At the ML-r2SCAN meta-GGA level, Ru4RhPt (space group C2/m) shows a DOS at the Fermi level (SOC included) of 1.0 per eV per atom.

According to ML-r2SCAN+U+rVV10, Li4GeI6F (space group F-43m) has a DOS at the Fermi level (SOC included) of 0.26 per eV per atom.

According to ML-r2SCAN+rVV10, PtPd3Pb8 (space group C2/m) has a DOS at the Fermi level (SOC included) of 0.42 per eV per atom.

At the ML-r2SCAN meta-GGA level, Al3FeGa8Hf3Ti (space group Cc) shows a DOS at the Fermi level (SOC included) of 0.31 per eV per atom.